Ru2InSb5 (space group #7) by ML-r²SCAN+rVV10 -> modulus of elasticity in shear 66 GPa
Sc5Sb4Se (space group #166) by ML-r²SCAN+rVV10 -> modulus of elasticity in shear 44.6 GPa